Surrogate-model predictions

Crystal, Symmetry, System, Method, Remark, Result
monoclinic HfO2, -, single Al atom replacing Hf and substitutional Be on the Hf site side by side, estimated HSE06, -, binding energy (positive if they attract) (Al_Hf(-1) + Be_Hf(-2) → Al_Hf–Be_Hf(-3)) -0.03 eV
4H-SiC, -, Cl at a Si site paired with N replacing a C atom, surrogate HSE06, shallow levels aren't counted, location of ε(+1/0) above the valence band edge 1.84 eV
wurtzite GaN, P63mc, Y on the Ga sublattice directly beside the Y_Ga substitutional defect, surrogate HSE06, -, stabilization energy of the pair in Y_Ga(0) + Y_Ga(0) → Y_Ga–Y_Ga(0) -0.11 eV
α-Al2O3, -, La on Al's site next to interstitial Li, ML-HSE06, -, fixed-charge binding energy (q = +2) 0.01 eV
monoclinic ZrO2, P21/c, "complex of cadmium substituting for zirconium and an extra, interstitial beryllium atom", estimated HSE06, shallow levels aren't counted, thermodynamic charge transition level (0/-2) from the valence band 4.79 eV